Estimates, from a fitted model

For each compound: ML-estimated static permittivity; ML-estimated point of fusion [K]; ML-estimated high-frequency permittivity
Y(AlO2)3 = 10.4 2100 3.2
Li₁.₈₅Ag₀.₁₅O = 9.5 1300 3.0
Sr4Nb2O9 = 16.0 2200 3.8
Be₀.₀₆Mg₀.₉₄O [Fm3̄m] = 10.0 2700 3.0
Na₆WN₄ = 9.4 1100 3.8
Ag5(AsO4)Se = 11.7 950 6.0
Rb1.33Ag0.67MoO4 = 7.8 1000 3.2
LiMg0.91Cu0.09PS4 = 8.1 1000 4.4
TbCTaO₆ = 18.5 1800 3.8
CdTi₂O₅ = 23.4 1700 4.9
Co₂B₂PbO₆ = 10.7 1400 3.7
AgGeN [R3m] = 11.6 980 7.8
TeF = 14.5 570 6.0
Er₀.₇₅Nd₀.₂₅MnO₃ = 18.4 2000 5.3
TbAlBi₄O₉ = 43.6 1400 5.3
Li2SeSO6 = 6.5 750 2.7
YZn₃P₃ = 18.6 1500 11
CdFe3HgSb3Te14 = 43.4 860 22
NaB(WO₄)₂ = 12.4 1200 3.8
Eu₂NiO₄ = 16.1 1900 5.3
CaTi₄(AsO₄)₆ [R3̄] = 15.1 1300 3.6
ClNdS [P4/nmm] = 14.6 1600 5.5
Lu₂Mn₃Sn₃O₁₂ = 12.9 1900 3.9
Y₂GeSeO₇ = 10.9 1600 3.6
Ca₃MoO₆ [P2₁/c] = 20.8 2300 4.3
Na₂GeBr₂Cl₄ = 6.3 540 2.9
Zn3Sb2H2O9 = 11.6 1300 3.5
SrCr₂CuO₈ = 8.9 1200 4.2
LiMg₀.₉₄Zn₀.₀₆PO₄ = 7.2 1500 2.6
RbAgC₂O₅ = 6.8 740 2.7
LaInFeO₄ = 20.6 1900 4.6
Pb0.66Cd0.34F2 = 23.1 1000 3.0